Estimated by a model fitted to DFT

Crystal; System; Functional; Migration barrier [eV]
anatase titanium dioxide; Coᵢ migration, q = +2; surrogate HSE06; 0.85